## Sr-Y-O-N glass (cation ratio Sr:Y = 61:39, N/(N+O) = 0.08)
ML-r²SCAN results
remark: a learned potential made the glass
E_form: -2.78 eV per atom

## Eu3WO6(BO3) in P63, (10-10) surface
ML-r²SCAN results
surface energy per unit area: 0.97 J m⁻²

## Tm2LuInRh2O9 in Pnma
ML-r²SCAN+rVV10 results
CBM effective mass: 1.61 m_e

## C6H4N4S in Pbcn, No. 60
ML-r²SCAN+rVV10 results
effective mass of holes: 4.6 m_e

## Zn8CoNiAg5PtRh (001) surface in I-4m2, No. 119
ML-r²SCAN results
surface energy per unit area: 1.11 J m⁻²

## monoclinic TaSb2 (20-1)/cubic PbTe (100) interface
ML-r²SCAN+rVV10 results
remark: this method failed a lab check
work of separation: 0.54 J m⁻²

## calcium yttrium oxide CaY2O4 in Pnma, No. 62, (001) surface plane
an ML model of the study of adsorption in HSE06 (starting from r²SCAN+rVV10's structures) results
O adsorption energy (HSE06): 2.25 eV

## Mg2TiBi10PAu9 in P3m1, No. 156
ML-r²SCAN results
remark: without LO-TO splitting
maximum zone-center phonon frequency (no LO-TO splitting): 271 cm⁻¹